orthorhombic perovskite-structured CaTiO3(100)/Bi(0001) interface by ML-r²SCAN+rVV10 with HSE06 band edges => electron injection barrier 0.5 eV
rutile-structured SnO2(100)/NiAl(110) interface by ML-r²SCAN+rVV10 with HSE06 band edges => electron injection barrier -0.5 eV
scheelite-structured CaWO4(112)/RuAl(110) interface by ML-r²SCAN+rVV10 with HSE06 band edges => electron injection barrier 1.4 eV
litharge-structured SnO(001)/Au(111) interface by ML-r²SCAN+rVV10 with HSE06 band edges => electron injection barrier -0.3 eV
K-terminated cubic perovskite-structured KMgF3(001)/Au(111) interface by ML-r²SCAN+rVV10 with HSE06 band edges => electron injection barrier 6.1 eV
rock salt-structured ScN(001)/CuAu(101) interface by ML-r²SCAN+rVV10 with HSE06 band edges => electron injection barrier 0.0 eV
Pt(111) on PbWO4(001) (scheelite structure) by ML-r²SCAN+rVV10 with HSE06 band edges => electron injection barrier 2.2 eV
lithium metasilicate-structured Li2SiO3(100)/Ga(010) interface by ML-r²SCAN+rVV10 with HSE06 band edges => electron injection barrier 4.1 eV
TiN(001) on ZnWO4(010) (wolframite structure) by ML-r²SCAN+rVV10 with HSE06 band edges => electron injection barrier 0.2 eV
Ni(111) on LiYF4(112) (scheelite structure) by ML-r²SCAN+rVV10 with HSE06 band edges => electron injection barrier 4.2 eV
Sr-terminated orthorhombic perovskite-structured SrHfO3(010)/Cr(110) interface by ML-r²SCAN+rVV10 with HSE06 band edges => electron injection barrier 1.8 eV
orthorhombic perovskite-structured SrHfO3(001)/Pd(111) interface by ML-r²SCAN+rVV10 with HSE06 band edges => electron injection barrier 2.7 eV
Re(0001) on SrO(001) (rock salt structure) by ML-r²SCAN+rVV10 with HSE06 band edges => electron injection barrier 2.0 eV
fluorite-structured PbF2(111)/Fe(110) interface by ML-r²SCAN+rVV10 with HSE06 band edges => electron injection barrier 2.3 eV
scheelite-structured LiYF4(101)/In(101) interface by ML-r²SCAN+rVV10 with HSE06 band edges => electron injection barrier 3.6 eV
rhombohedral perovskite-structured LaAlO3(10−10)/Pb(001) interface by ML-r²SCAN+rVV10 with HSE06 band edges => electron injection barrier 1.6 eV
fluorite-structured ThO2(110)/Ti(0001) interface by ML-r²SCAN+rVV10 with HSE06 band edges => electron injection barrier 1.6 eV
rock salt-structured SrO(110)/Ni(001) interface by ML-r²SCAN+rVV10 with HSE06 band edges => electron injection barrier 1.7 eV
cubic perovskite-structured KMgF3(110)/TiN(001) interface by ML-r²SCAN+rVV10 with HSE06 band edges => electron injection barrier 2.0 eV
orthorhombic perovskite-structured NaTaO3(001)/Re(0001) interface by ML-r²SCAN+rVV10 with HSE06 band edges => electron injection barrier 0.3 eV
matlockite-structured LaOBr(001)/RuAl(110) interface by ML-r²SCAN+rVV10 with HSE06 band edges => electron injection barrier 1.5 eV
Cu(001) on KTaO3(110) (cubic perovskite structure) by ML-r²SCAN+rVV10 with HSE06 band edges => electron injection barrier -0.4 eV
La-terminated X1 oxyorthosilicate-structured La2SiO5(010)/Mo(110) interface by ML-r²SCAN+rVV10 with HSE06 band edges => electron injection barrier 2.0 eV
SiO2(001) (α-cristobalite type)/La(111) interface by ML-r²SCAN+rVV10 with HSE06 band edges => electron injection barrier 2.5 eV
rock salt-structured KCl(110)/W(110) interface by ML-r²SCAN+rVV10 with HSE06 band edges => electron injection barrier 2.1 eV
TiO2-terminated cubic perovskite-structured SrTiO3(001)/Ga(010) interface by ML-r²SCAN+rVV10 with HSE06 band edges => electron injection barrier 0.2 eV
ilmenite-structured ZnTiO3(10−14)/Cr(110) interface by ML-r²SCAN+rVV10 with HSE06 band edges => electron injection barrier 1.0 eV
Rh(001) on Ga2O3(11−20) (corundum structure) by ML-r²SCAN+rVV10 with HSE06 band edges => electron injection barrier 1.2 eV
rutile-structured MgF2(110)/Co(0001) interface by ML-r²SCAN+rVV10 with HSE06 band edges => electron injection barrier 3.1 eV
scheelite-structured PbWO4(101)/Mo(110) interface by ML-r²SCAN+rVV10 with HSE06 band edges => electron injection barrier 1.4 eV
cuprite-structured Cu2O(111)/Sb(0001) interface by ML-r²SCAN+rVV10 with HSE06 band edges => electron injection barrier 1.0 eV
Pt(001) on YTaO4(010) (M′-fergusonite structure) by ML-r²SCAN+rVV10 with HSE06 band edges => electron injection barrier 1.9 eV